crystal	space group	system	method	remark	(+1/0) CTL above the VBM [eV]
gallium niobate	C2/m, monoclinic	Cr-for-Nb substitution (Cr_Nb)	ML-r2SCAN with HSE06 band edges	further charges may be stable	1.8
MgTa2O6	P3c1	Ta on Mg's site	ML-DD-RSH-CAM	further charges may be stable	5.4
CaIn2ZrO6	R3, rhombohedral	vacancy on the In sublattice (V_In)	ML-HSE06	further charges may be stable	1.4
BeSiAsP	Cc, monoclinic	Te-for-As substitution (Te_As)	ML-r2SCAN with HSE06 band edges	further charges may be stable	1.6